{"formula": "La₄Sb₃Te", "sg": "P2/c, No. 13", "xc": "ML-r2SCAN+rVV10", "stiffness matrix element C66 [GPa]": 29}
{"formula": "Tl₃AsTe₃", "sg": "Cm, No. 8", "xc": "ML-r2SCAN+rVV10", "energy separation between the two lowest conduction bands [eV]": 0.6}
{"formula": "Sr2CuGaO3Cr", "sg": "P4/nmm", "case": "neutral Cu vacancy", "xc": "ML-DFT-r2SCAN", "M_tot(with vacancy) − M_tot(pristine) [μB]": 0.02}
{"formula": "amorphous Al41N43H16 at 2.816 g/cm³", "xc": "ML-r2SCAN with HSE06's shift", "remark": "a learned potential made the glass; this method failed a lab check", "refractive index at 633 nm": 2.05}